Surrogate-model predictions

Task: estimate the ML-estimated HSE06 result for a B atom occupying a Ga site paired with In substituting for Ga in β-Ga2O3.
Answer: binding energy (positive if they attract) (between neutral defects) 0.16 eV

Task: estimate the ML-estimated HSE06 result for a Re_Mg substitution paired with zirconium at a magnesium site in MgO (Fm-3m) (remark: shallow levels aren't counted).
Answer: thermodynamic charge transition level (0/-1) from the valence band 5.92 eV

Task: estimate the ML-r2SCAN result for Co(i) with charge +3 in GeO2 (P42/mnm) (rutile).
Answer: kinetic barrier to long-range diffusion 2.21 eV

Q: What does estimated HSE06 give for the B-on-C substitution as a nearest neighbour of one Cu atom in an interstitial position in 4H-SiC (P63mc) (remark: shallow levels aren't counted)?
A: The thermodynamic +1/0 level above the valence band is 0.26 eV.

Task: estimate the ML-HSE06 result for Sn on In's site next to interstitial Mn in crystalline InGaZnO4, with Ga and Zn ordered in rows.
Answer: binding energy (positive if they attract) (Sn_In(+1) + Mn_i(0) → Sn_In–Mn_i(+1)) -0.03 eV

Task: estimate the estimated HSE06 result for the 1NN complex of substitutional Si on the La site with P at a site normally held by O in hexagonal La2O3 (remark: shallow levels aren't counted).
Answer: thermodynamic +6/+4 level above the valence band 2.07 eV

Task: estimate the ML-estimated HSE06 result for N interstitial carrying total charge +1 in rhombohedral LaAlO3.
Answer: migration barrier 1.9 eV

Task: estimate the estimated HSE06 result for silicon on the gallium site next to substitutional tellurium on the arsenic sublattice in zinc-blende GaAs (F-43m) (remark: shallow levels aren't counted).
Answer: E(+2/0) − E_VBM 1.22 eV

Task: estimate the ML-estimated HSE06 result for a nearest-neighbor pair of Na at a Si site and Fe in place of one Zr atom in zircon, ZrSiO4.
Answer: binding energy of the pair in charge state +1 1.16 eV

Task: estimate the ML-HSE06 result for the Sr_Al-Cr_i complex in α-Al2O3.
Answer: binding energy of the 0 complex 0.72 eV

Task: estimate the ML-HSE06 result for carbon replacing an oxygen atom next to a hydrogen interstitial in bixbyite Y2O3 (remark: shallow levels aren't counted).
Answer: energy of the +1/0 transition above the valence band top 3.35 eV

Q: What does ML-HSE06 give for Fe on Be's site next to P on O's site in wurtzite BeO?
A: The binding energy (positive if they attract) (Fe_Be(-2) + P_O(-1) → Fe_Be–P_O(-3)) is -0.26 eV.

Q: What does surrogate HSE06 give for an interstitial Mn atom in the first coordination shell of an extra F atom between lattice sites in m-ZrO2 (remark: shallow levels aren't counted)?
A: The transition level above valence band (+1/0) is 2.93 eV.

Q: What does estimated hybrid DFT (HSE06) give for an interstitial fluorine atom complexed with an interstitial vanadium atom in alpha-quartz silica (#154)?
A: The complex binding energy (isolated defects minus complex) for F$_{\mathrm{i}}$′ + vanadium$_{\mathrm{i}}^{•}$ -> (F$_{\mathrm{i}}$-vanadium$_{\mathrm{i}}$)$^{×}$ is 1.63 eV.

Q: What does surrogate HSE06 give for Au substituting for Si paired with a Cl interstitial in silicon?
A: The complex binding energy, Au_Si(+1) + Cl_i(+1) → Au_Si–Cl_i(+2) is 0.67 eV.

Q: What does estimated r2SCAN give for Ti-site Re with an adjacent Ti vacancy in the -1 charge state in TiO2 (anatase)?
A: The diffusion barrier is 2.77 eV.

Task: estimate the ML-predicted HSE06 result for a Ca atom occupying a B site paired with an In atom occupying a B site in h-BN (P63/mmc).
Answer: fixed-charge binding energy (q = +2) 1.09 eV

Task: estimate the ML-r2SCAN result for Cu migration by the interstitial mechanism in SnO2 (P42/mnm) (rutile, charge +3).
Answer: migration barrier 0.56 eV

Q: What does ML-predicted HSE06 give for the N_i defect as a nearest neighbour of the Ca-on-B substitution in c-BAs?
A: The binding energy of the complex formed via Ca_B(0) + N_i(0) → Ca_B–N_i(0) is 1.16 eV.

Q: What does ML-estimated HSE06 give for Ag on the C site paired with substitutional B on the C sublattice in diamond (remark: shallow levels aren't counted)?
A: The (+1/0) level measured from the valence band maximum is 0.86 eV.

Task: estimate the surrogate HSE06 result for a complex of nitrogen replacing an oxygen atom and tin at a hafnium site in monoclinic HfO2 (P21/c) (remark: shallow levels aren't counted).
Answer: +4/+3 ionization level above the VBM 1.08 eV

Task: estimate the surrogate HSE06 result for Y on Zn's site next to interstitial N in wurtzite ZnO.
Answer: charge-neutral pair binding energy 1.81 eV

Task: estimate the ML-predicted HSE06 result for the B_Al-Sn_Al pair in wurtzite AlN.
Answer: E_B (neutral) 0.48 eV

Q: What does ML-estimated HSE06 give for a complex of C substituting for Si and a Na atom at an interstitial site in beta-Si3N4 (P63/m) (remark: shallow levels aren't counted)?
A: The (+1/0) level measured from the valence band maximum is 3.05 eV.